the zinc manganese yttrium oxide Zn3MnY8O16 (space group P-4m2, tetragonal) was studied in ML-r²SCAN+U and HSE06, where its largest longitudinal g equals 3 mV m/N.
the strontium chromium nitride Sr3CrN4 (space group Pmn2_1, orthorhombic) was studied in ML-r²SCAN, where its largest longitudinal g equals 188 mV m/N.
Within ML-r²SCAN, ZrRaGe3O9 (space group Cm, monoclinic) is found to have a largest longitudinal g of 26 mV m/N.
the calcium indium gallium phosphide Ca6InGaP6 (space group P2_1, monoclinic) was studied in ML-r²SCAN, where its largest longitudinal g equals 47 mV m/N.
the gallium hafnium oxide Ga2HfO5 (space group P2_1, monoclinic) was studied in ML-r²SCAN, where its largest longitudinal g equals 21 mV m/N.
Within ML-r²SCAN, Ga2BaAs2O7 (space group R32, rhombohedral) is found to have a largest longitudinal g of 33 mV m/N.
Within ML-r²SCAN+rVV10 and r²SCAN, AgAuAl2Te4 (space group I-42m) is found to have a largest longitudinal g of 15 mV m/N.
the calcium molybdenum tin oxide CaMo2SnO6 (space group Amm2, orthorhombic) was studied in ML-r²SCAN, where its largest longitudinal g equals 54 mV m/N.
InAlY2Ba4S10 (space group Cm, monoclinic) was studied in ML-r²SCAN+rVV10 and r²SCAN, where its largest longitudinal g equals 62 mV m/N.
Within ML-r²SCAN, GaCdPSe (space group R3m, rhombohedral) is found to have a largest longitudinal g of 17 mV m/N.
Within ML-r²SCAN+U and HSE06, Mg2Mn3O8 (space group P63mc) is found to have a largest longitudinal g of 24 mV m/N.
Within ML-r²SCAN+rVV10 and r²SCAN, Zn3CdSe4 (space group P-43m) is found to have a largest longitudinal g of 13 mV m/N.
Na2MoO6S (space group P2_13, cubic) was studied in ML-r²SCAN, where its largest longitudinal g equals 72 mV m/N.
CaB4S7 (space group Pmn2_1, orthorhombic) was studied in ML-r²SCAN, where its largest longitudinal g equals 27 mV m/N.
Within ML-r²SCAN, MgGaPS (space group R3m) is found to have a largest longitudinal g of 28 mV m/N.
Within ML-r²SCAN, the yttrium aluminum indium oxide YAl2InO6 (space group R3, rhombohedral) is found to have a largest longitudinal g of 38 mV m/N.
the magnesium zirconium tin oxide Mg2ZrSnO6 (space group R3, rhombohedral) was studied in ML-r²SCAN, where its largest longitudinal g equals 22 mV m/N.
Within ML-r²SCAN, Be4CdSe4S (space group Imm2, orthorhombic) is found to have a largest longitudinal g of 15 mV m/N.
Within ML-r²SCAN+rVV10 and r²SCAN, Hg2Zn2TeS3 (space group C2) is found to have a largest longitudinal g of 46 mV m/N.
VHg3Te3S (space group R3m, rhombohedral) was studied in ML-r²SCAN, where its largest longitudinal g equals 75 mV m/N.
Within ML-r²SCAN, VLiP2O8 (space group F-43m, cubic) is found to have a largest longitudinal g of 63 mV m/N.
Sn3TePb2S4 (space group Pmc2_1, orthorhombic) was studied in ML-r²SCAN, where its largest longitudinal g equals 85 mV m/N.
Within ML-r²SCAN+rVV10 and r²SCAN, TaAg3Se3S (space group R3m, rhombohedral) is found to have a largest longitudinal g of 112 mV m/N.
the indium vanadium oxide InV5O12 (space group P1, triclinic) was studied in ML-r²SCAN+U and HSE06, where its largest longitudinal g equals 47 mV m/N.